Estimates for ideal, clean interfaces

compound  theory  W<sub>sep</sub> [J m-2]
Ga<sub>2</sub>O<sub>3</sub>(0001) [R-3c] covered by BaBr<sub>2</sub>(001) [Pnma]  ML-r2SCAN+rVV10  1.01
MgB<sub>4</sub>(001) [Pnma] covered by WS<sub>2</sub>(0001) [P6<sub>3</sub>/mmc]  ML-r2SCAN+rVV10  0.59